crystal	symmetry	theory	formation enthalpy [eV atom⁻¹]
CaCu11Al	C2/m	ML-r2SCAN	-0.08